These calculated values have been blurred a little, so none is exact.

The approximate hybrid DFT (HSE06) (0/1+) level relative to the valence band maximum for S on N's site next to Ti on Al's site in wurtzite AlN (P63mc) is 4.4 eV.
Note on a defect pair of Zr-site Ta and a native O interstitial in monoclinic zirconium oxide (P2_1/c, monoclinic) (remark: Ta_Zr–O_i(-2) is lower with its parts further apart): (2-/1-) level relative to the valence band maximum with approximate DFT (r2SCAN) is about 4.06 eV.
For a defect pair of O-site F and O-site N in ferroelectric orthorhombic hafnium dioxide, approximate hybrid DFT (HSE06) gives the metastable (2+/3+) level's depth below the conduction band minimum as about 4.65 eV.
System: the interface of InxAl1−xN (x = 0.0625) with AlxGa1−xN (x = 0.5), coherently strained to (0001)-oriented AlN; functional: approximate HSE06 + spin-orbit coupling; conduction band discontinuity ΔEc (positive if higher in Al0.5Ga0.5N): -0.33 eV.
System: Sb substituting for Ge in plane 4 (site 3, 1 Ge and 3 Si neighbors) at the a-Ti0.50(Si,Ge)0.50/Si0.5Ge0.5 interface, sample 6; functional: approximate HSE06 (VASP, unrelaxed, spin orbit: False); segregation energy relative to the bulk: -0.31 eV.
